Estimated by a model fitted to DFT

Ni3C(01-12) [R-3c]/BP(110) [F-43m] interface
functional: ML-r2SCAN+rVV10
remark: this method failed a lab check: work of separation
work per unit area to separate the interface into two free surfaces: 3.34 J m⁻²

Ru5Si3(010) [Pbam]/PdSi(101) [Pnma] interface
functional: ML-r2SCAN+rVV10
work per unit area to separate the interface into two free surfaces: 3.33 J m⁻²

W(100) [Pm-3n]/InSe(0001) [P-6m2] interface
functional: ML-r2SCAN+rVV10
remark: this method failed a lab check: work of separation
work per unit area to separate the interface into two free surfaces: 1.96 J m⁻²

BaNbO3(100) [Pm-3m]/InTe(100) [Fm-3m] interface
functional: ML-r2SCAN+rVV10
work per unit area to separate the interface into two free surfaces: 1.27 J m⁻²

TmTl(111) [Pm-3m]/Ca4P2O(101) [I4/mmm] interface
functional: ML-r2SCAN+rVV10
remark: this method failed a lab check: work of separation
work per unit area to separate the interface into two free surfaces: 1.35 J m⁻²

Pm-3m HoTl(110) on P6/mmm ScB2(10-11)
functional: ML-r2SCAN+rVV10
work per unit area to separate the interface into two free surfaces: 2.39 J m⁻²

Ni(111) on ZrO2-ended BaZrO3(001) (cubic perovskite structure)
functional: ML-r2SCAN+rVV10
remark: this method failed a lab check: a work of adhesion's change between two substrates
reversible work per unit area to separate the interface into two free surfaces: 1.53 J m⁻²

CaAg(010) [Cmcm]/CdS(111)A [F-43m] interface
functional: ML-r2SCAN+rVV10
remark: this method failed a lab check: work of separation
work per unit area to separate the interface into two free surfaces: 1.49 J m⁻²

Hf(0001) [P63/mmc]/ZrRu(110) [Pm-3m] interface
functional: ML-r2SCAN+rVV10
work per unit area to separate the interface into two free surfaces: 4.05 J m⁻²

Pmmn Cu3Al(001) on Cmcm ScSi(001)
functional: ML-r2SCAN+rVV10
work per unit area to separate the interface into two free surfaces: 2.42 J m⁻²

ZrAl3(001) [I4/mmm]/Cu2S(101) [P43212] interface
functional: ML-r2SCAN+rVV10
remark: this method failed a lab check: work of separation
work per unit area to separate the interface into two free surfaces: 1.79 J m⁻²

Ta3Al2C(110) [P4132]/LiPb(01-12) [R-3m] interface
functional: ML-r2SCAN+rVV10
work per unit area to separate the interface into two free surfaces: 2 J m⁻²

TaN(10-10) [P-62m]/Ta2B(101) [I4/mcm] interface
functional: ML-r2SCAN+rVV10
work per unit area to separate the interface into two free surfaces: 5.27 J m⁻²

Nb5B6(010) [Cmmm]/IrGe4(10-11) [P3121] interface
functional: ML-r2SCAN+rVV10
work per unit area to separate the interface into two free surfaces: 3.63 J m⁻²

Fm-3m Pb(100) on R-3m Ge4As2Te7(0001)
functional: ML-r2SCAN+rVV10
remark: this method failed a lab check: work of separation
work per unit area to separate the interface into two free surfaces: 0.48 J m⁻²

Si2N2O(110) [Cmc21]/ScTaO4(010) [P2/c] interface
functional: ML-r2SCAN+rVV10
work per unit area to separate the interface into two free surfaces: 2.53 J m⁻²

ScSb(100) [Fm-3m]/ZnF2(100) [P42/mnm] interface
functional: ML-r2SCAN+rVV10
remark: this method failed a lab check: work of separation
work per unit area to separate the interface into two free surfaces: 0.89 J m⁻²

Fm-3m Ir(100) on I4/mcm SrS2(100)
functional: ML-r2SCAN+rVV10
remark: this method failed a lab check: work of separation
work per unit area to separate the interface into two free surfaces: 2.34 J m⁻²

Pnma Nb2C(100) on Pm-3m Sc3InN(100)
functional: ML-r2SCAN+rVV10
work per unit area to separate the interface into two free surfaces: 3.4 J m⁻²

VTc(100) [Pm-3m]/RbErS2(10-14) [R-3m] interface
functional: ML-r2SCAN+rVV10
remark: this method failed a lab check: work of separation
work per unit area to separate the interface into two free surfaces: 1.54 J m⁻²

Pd(111) [Fm-3m]/BiTi8O7(010) [Cmmm] interface
functional: ML-r2SCAN+rVV10
work per unit area to separate the interface into two free surfaces: 3.43 J m⁻²

Pt2Si(112) [I4/mmm]/Y2C(0001) [R-3m] interface
functional: ML-r2SCAN+rVV10
work per unit area to separate the interface into two free surfaces: 3.48 J m⁻²

GeAsSe(001) [Pnna]/TaON(100) [P21/c] interface
functional: ML-r2SCAN+rVV10
work per unit area to separate the interface into two free surfaces: 0.33 J m⁻²

IrO2(110) [P42/mnm]/TaSi2(10-10) [P6422] interface
functional: ML-r2SCAN+rVV10
work per unit area to separate the interface into two free surfaces: 3.95 J m⁻²

LaPd3(110) [Pm-3m]/TaN(100) [Fm-3m] interface
functional: ML-r2SCAN+rVV10
work per unit area to separate the interface into two free surfaces: 2.16 J m⁻²

Be(0001) [P63/mmc]/Sr2Nb5O9(001) [P4/mmm] interface
functional: ML-r2SCAN+rVV10
work per unit area to separate the interface into two free surfaces: 1.44 J m⁻²

Ni3Sn4(100) [C2/m]/Y3Ge4(001) [Cmcm] interface
functional: ML-r2SCAN+rVV10
work per unit area to separate the interface into two free surfaces: 2.64 J m⁻²

Ru(0001) [P63/mmc]/AlF3(11-20) [R-3c] interface
functional: ML-r2SCAN+rVV10
remark: this method failed a lab check: work of separation
work per unit area to separate the interface into two free surfaces: 0.44 J m⁻²

Im-3m Nb(100) on R32 Ni3Se2(10-11)
functional: ML-r2SCAN+rVV10
work per unit area to separate the interface into two free surfaces: 3.27 J m⁻²

HfTe2(0001) [P-3m1]/C(0001) [P63/mmc] interface
functional: ML-r2SCAN+rVV10
work per unit area to separate the interface into two free surfaces: 0.37 J m⁻²

Re(0001) bonded to SrMoO4(112)
functional: ML-r2SCAN+rVV10
remark: this method failed a lab check: a work of adhesion's change between two substrates
reversible work per unit area to separate the interface into two free surfaces: 0.83 J m⁻²

V(110) on MgGa2O4(001) (spinel structure)
functional: ML-r2SCAN+rVV10
remark: this method failed a lab check: a work of adhesion's change between two substrates
reversible work per unit area to separate the interface into two free surfaces: 1.88 J m⁻²